| compound | symmetry | method | energy of formation [eV per atom] |
|---|---|---|---|
| Ce4Sc2WO12 | R-3 | ML-DFT-r2SCAN | -3.57 |
| Ba9FeHg15GeIr2 | Cm | ML-DFT-r2SCAN | -0.43 |
| PdAu2Al6 | P-31m | ML-optB86b-vdW | -0.43 |
| Ca2Mg10Bi2Te9 | Cc | ML-DFT-r2SCAN | -1.03 |
| Nb9S | P4/mmm | ML-r2SCAN+D4 | -0.19 |
| Zr2Ir4Cu3 | C2/m | ML-DFT-r2SCAN | -0.47 |
| KLiCdO2 | C2/m | ML-DFT-r2SCAN | -1.49 |
| Bi2Ti3O9 | Cc | ML-DFT-HSE06 | -2.46 |
| Na2TaNbSe4 | P-6m2 | ML-r2SCAN+rVV10 | -1.15 |
| CaMg7Sn16O40 | Fmm2 | ML-r2SCANh | -2.11 |
| Nb2AgRu5Si2 | P4/mbm | ML-DFT-r2SCAN | -0.39 |
| Rb2Sb3 | Fmmm | ML-r2SCAN+rVV10 | -0.47 |
| SrGe4ZnO12 | P21/m | ML-r2SCAN+rVV10 | -1.76 |
| SrIr2Al9 | P-1 | ML-DFT-r2SCAN | -0.58 |
| SrCu4Sn4 | I4/m | ML-DFT-r2SCAN | -0.11 |
| Li16Cu12IrPt3Au4 | I4/mmm | ML-DFT-r2SCAN | -0.28 |